Surrogate-model predictions

- hexagonal NbAu₂(10-10)/cubic TbHg(110): estimated r2SCAN+rVV10 work of separation 3.3 J/m²
- I41/amd ThCl4(001) on I-42m Cu2HgSiTe4(001): estimated r2SCAN+rVV10 work of separation 0.3 J/m²
- CuAu(101) bonded to hafnium disilicide (101): estimated r2SCAN+rVV10 (remark: this method has passed no lab check, and failed one on pairs that react) work of separation 2.5 J/m²
- Fm-3m Li2Te(111) on P42/mnm SnO2(110): estimated r2SCAN+rVV10 work of separation 0.9 J/m²
- cubic aluminum arsenide (110)/zircon-type calcium chromate (101): estimated r2SCAN+rVV10 work of separation 1 J/m²
- hexagonal tungsten mononitride (10-10)/rhombohedral In₆WO₁₂(11-20): estimated r2SCAN+rVV10 (remark: this method failed a lab check: work of separation) work of separation 1.2 J/m²
- cubic scandium trialuminide (110)/orthorhombic Ru₅Si₃(110): estimated r2SCAN+rVV10 work of separation 4.3 J/m²
- orthorhombic Pd₂B(101)/hexagonal niobium gallium carbide (0001): estimated r2SCAN+rVV10 work of separation 4.6 J/m²